ML estimates for possibly hypothetical materials (not first-principles results):

formula; symmetry; functional; predicted band gap Eg [eV]
BaBi2Se4; Imma; ML-HSE06; 1.27
H13C10N9O5; P21; ML-HSE06; 3.54
KAu2VS4; Ama2; ML-HSE06; 1.89
In4Ga2Te3F12; P2_1/c; ML-HSE06; 1.88
Mg3CrTe8; R-3m; ML-HSE06; 0.00
Y2RuPdC; P-42m; ML-HSE06; 0.00
Tl3PuF6; P21/c; ML-HSE06; 2.87
Be2MnO4; Pbam; ML-GW (G0W0@HSE06); 4.00
Mn7V5O16; P-1; ML-HSE06; 1.84
CsCuSiB4Te4S5; C222_1; ML-GW (G0W0@HSE06); 2.81
ScAlTeSe2; C2/m; ML-HSE06+D3; 1.71
CaMg3Ti3SiBi8O24; P-1; ML-HSE06; 3.78
Cu8MgMn7O16; P-1; ML-HSE06; 1.38
La2AuIn8; P4/mmm; ML-HSE06; 0.00
Sr2O(CN2); C2/c; ML-DD-RSH-CAM with spin-orbit coupling; 6.43
C8H24Br2N2O; C2/c; ML-HSE06; 6.12
GaZr6N4; Cmcm; ML-HSE06; 0.00
MnAs2S; C2/m; ML-HSE06; 0.00
La2LuTl3W6O24; P2_1/m; ML-HSE06; 4.02
Ce3As2N2; P31c; ML-HSE06; 0.92
CdSc3InGa4TiO15; C2/m; ML-DD-RSH-CAM with spin-orbit coupling; 5.62
C23H13NO2; P2_1/m; ML-HSE06; 2.14
Ca2In2S5; P-3m1; ML-DD-RSH-CAM with spin-orbit coupling; 2.34
yttrium(III) phosphate; P-4m2; ML-GW (G0W0@r²SCAN); 8.99